Estimates, from a fitted model

# ML-estimated band gap [eV]; ML-estimated modulus of compression [GPa]; ML-estimated hardness [GPa]; ML-estimated high-frequency dielectric constant; ML-estimated Young modulus [GPa]
Ga₁.₀₅As₀.₉₅Se₀.₁₅ is 1.35 71 5.9 10 104
BiCoO₂.₅S₀.₅ is 1.68 69 3.54 5.7 84
BeO0.1S0.9 is 4.44 109 6.4 4.9 166
GdAlP₂O₈ is 7.20 102 9.3 2.9 144
RbMgAs is 1.24 28.1 2.22 6.2 42.9
Cs₂Na₀.₉₂K₀.₀₈DyCl₆ is 6.89 20.9 0.78 2.7 28.2
Ba0.6Sr1.4MnAg1.86Se2O2 is 1.28 61 2.40 6.4 83
Sr₁.₉₂Ca₀.₀₈NiMoO₆ is 2.08 145 8.4 4.7 162
Al₁.₁Cu₀.₄Te₂.₆ is 0.94 30.4 1.95 9 38.5
K₂.₈Cs₀.₂Fe₅As₆O₂₄ is 2.27 57 5.2 3.4 84
BiI₀.₅₆Br₀.₄₄ is 0.14 19.6 0.59 9 20.2
Rb₂SnBr₅.₃₉I₀.₆₁ is 2.23 12.5 0.68 3.4 15.9
Ga₀.₉Zn₀.₁Sb₀.₇₉Te₀.₂₁ is 0.89 55 3.90 13 76
P2Te3 is 1.03 27.5 1.80 30 43.6
Pr₂O₂.₉₈Te₀.₀₂ (#206) is 4.19 126 6.8 4.0 129
Cs₅.₉Tl₀.₁MnTe₄ is 2.45 14.2 0.63 4.2 17.0
RbAgPSe3 is 2.16 20.4 1.25 5.5 25.6
ZnInSiN₃ is 2.88 177 12.8 5.0 230
PrCuTeO is 2.30 75 3.93 8.0 79
CsP₀.₉₈As₀.₀₂Se₆ is 2.08 13.1 0.97 5.5 18.1
Al₀.₀₆Ga₀.₉₄N is 3.45 201 16.0 5.0 278
F-43m Al0.16Ga0.84Sb is 0.89 57 4.34 14 80
Ne0.8Be0.2 is 13.01 3.45 0.91 2.0 9.0
BaB0.3Bi0.7RhO4 is 1.59 85 5.2 5.3 95
P₂H₈TeCl₆ is 3.46 8.7 0.78 3.2 10.4
Cs₂.₂₅Na₀.₇₅Sb is 1.05 13.4 0.78 6.5 14.6
NaCd(BO2)3 is 4.04 52 5.2 2.6 70
GeHgI₄Cl₂ is 2.25 13.7 0.84 5.1 17.6
K0.1Ca0.03ScCu0.9O2 is 3.69 138 6.2 4.8 126
R-3m PbBi0.42Sb1.58Te4 is 0.21 39.5 0.54 39 51
La8Bi2S15 is 1.66 67 2.47 8 84
Bi₂Se₂.₇S₀.₃ is 0.42 42.0 1.12 20 51